Machine-learning estimates, not calculations

At the ML-estimated r2SCAN level, the 0 state of Fe substituting Hf and migrating via a Hf vacancy in HfO2 (polar orthorhombic) shows a rate-limiting migration barrier of 2.78 eV.

According to ML-predicted r2SCAN, the W_Al-V_Al pair with charge -2 in α-Al2O3 has a migration energy of 2.82 eV.

At the ML-estimated r2SCAN level, S in interstitial configuration carrying total charge 0 in Y3Al5O12 (Ia-3d) (garnet) shows a hopping barrier for long-range diffusion of 0.85 eV.

At the estimated r2SCAN level, Fe in interstitial configuration carrying total charge +1 in ZrO2 (tetragonal) shows a diffusion barrier of 1.75 eV.